* Ge0.90625Si0.09375–Ge0.96875Si0.03125 heterointerface grown on Ge(110): ML-HSE06 with spin–orbit coupling (remark: this method failed a lab check) hole barrier from the first layer into the second -0.04 eV
* Hg0.0625Zn0.9375S0.375Te0.625–MgS0.25Se0.4375Te0.3125 heterointerface grown on ZnTe(001): ML-HSE06 with spin–orbit coupling (remark: this method failed a lab check) hole barrier from the first layer into the second 0.89 eV
* AlSb0.75P0.25–CdTe heterointerface grown on Zn0.125Cd0.875Se(001): ML-HSE06 with spin–orbit coupling (remark: this method failed a lab check) hole barrier from the first layer into the second 0.00 eV
* Al0.1875Ga0.8125As0.8125P0.1875–In0.125Ga0.875As0.6875Sb0.3125 heterointerface grown on Al0.3125Ga0.6875As(001): ML-HSE06 with spin–orbit coupling (remark: this method failed a lab check) hole barrier from the first layer into the second -0.69 eV
* AlP–Ga0.4375In0.5625As heterointerface grown on InP(001): ML-HSE06 with spin–orbit coupling (remark: this method failed a lab check) hole barrier from the first layer into the second -0.64 eV
* InP0.375As0.625–Ga0.125In0.875P heterointerface grown on InAs(001): ML-HSE06 with spin–orbit coupling (remark: this method failed a lab check) hole barrier from the first layer into the second 0.09 eV
* In0.125Ga0.875As0.1875Sb0.8125–Ga0.9375Al0.0625Sb heterointerface grown on GaSb(001): ML-HSE06 with spin–orbit coupling (remark: this method failed a lab check) hole barrier from the first layer into the second -0.02 eV
* InSb0.1875As0.8125–In0.5Al0.3125Ga0.1875As0.8125P0.1875 heterointerface grown on InP(001): ML-HSE06 with spin–orbit coupling (remark: this method failed a lab check) hole barrier from the first layer into the second 0.62 eV